Surrogate-model predictions

At the ML-predicted HSE06 level, one Cd atom in place of a host Si atom directly beside Mg occupying one Si site in low quartz (SiO2) shows a binding energy associated with Cd_Si(-1) + Mg_Si(-1) → Cd_Si–Mg_Si(-2) of 1.11 eV.

At the ML-estimated HSE06 level, interstitial Cr diffusion in CdTe (space group F-43m) (zinc-blende, charge +2) shows a diffusion barrier of 0.72 eV.